Estimates, from a fitted model

Columns: ML-estimated highest optical phonon frequency [cm⁻¹]; ML-estimated thermal conductivity [W/(m K)]; ML-estimated average volume per atom [Å³/atom]
Ni0.9Co0.1WO3 | 770 5.2 10.39
K9PrMn3BH21 | 1700 1.6 15.17
Rb3RuO8 | 950 1.2 17.19
Sc1.88Al0.12O3 | 730 10 11.84
BaAlGeF (P3m1) | 360 2.7 22.2
PrAlSiO5 | 1000 3.4 11.51
ErCr3(BO3)4 | 1300 7.1 9.51
RbYO2 | 470 4.1 16.95